Machine-learning estimates, not calculations

ML-estimated HSE06 gives F_N-Ta_B in h-BN (P6_3/mmc) a complex binding energy (F_N^• + Ta_B^• → (F_N–Ta_B)^••, positive = bound) of 1.69 eV.
ML-estimated HSE06 predicts that I on O's site next to interstitial H in hexagonal La2O3 (P-3m1) has a complex binding energy (I_O^••••• + H_i^• → (I_O–H_i)^••••••, positive = bound) of -0.32 eV.